Estimates from a network trained on simulations (not calculations):

Calculations on Zn0.4375Mg0.5625S0.3125Se0.6875/Zn0.875Mg0.125S0.1875Se0.8125 on GaAs(001) with ML-HSE06 with spin–orbit coupling yield an estimated first layer's gap of 3.09 eV. With ML-r²SCAN, we obtain for Sr2YBe3Ga6Si3 (P3m1) a lowest plasma frequency of 2.25 eV. With ML-r²SCAN, we obtain for NaCuSe2O8 (P-1, No. 2) a Debye temperature of the mean phonon frequency of 735 K. Calculations on InCr2Nb3 (P42/mmc, No. 131) with ML-r²SCAN yield a rms Fermi velocity of 2.70 ×10⁵ m/s. With ML-r²SCAN, we obtain for Zr6MoSn5 (Cmmm) a lowest plasmon of 16.2 eV. Calculations on K4IrO4 (C2/m) (at 300 K) with ML-r²SCAN yield a lattice thermal conductivity in 100 nm grains of 1.45 W/(m K). With ML-r²SCAN, we obtain for Pt3Ac2 (Cmcm, No. 63) a density of 13.6 g/cm³. Calculations on Th4CrC4 (I4/m, No. 87) with ML-r²SCAN yield a longitudinal sound speed of 4.54 km/s. With ML-r²SCAN, we obtain for BaLa2Zn4Sn4Pd5 (P21/m) an estimated band gap with spin-orbit coupling of 0.00 eV. Calculations on Ti2BiO5 (P4/mmm, No. 123) with ML-r2SCAN+U yield a reflectance (dip in reflectance) of 11.6 %. With ML-r2SCAN+rVV10, we obtain for amorphous Sn14Zn11Te7.2In5.7O62 (remark: a learned potential made the glass) a mean coordination of the cations of 5.12. With ML-r2SCAN+U and HSE06, we obtain for ScMnFeO6 (P-31c, No. 163) a highest polar longitudinal frequency of 741 cm-1. With ML-r²SCAN, we obtain for Ti5Nb2Ta2 (C2/m) a reflectance (450 nm) of 49.3 %. Calculations on Ca3Zn2Ga4Ge3Se14 (C2) with ML-r2SCAN with spin–orbit coupling yield a conduction spin splitting coefficient α of 0.1104 eV Å. With ML-r²SCAN, we obtain for Zn4ScY (P6/mmm, No. 191) a reflectance (633 nm) of 52.3 %. With ML-r²SCAN, we obtain for Nd3SrGeI3O15 (R-3, No. 148) a Poisson ratio of 0.272.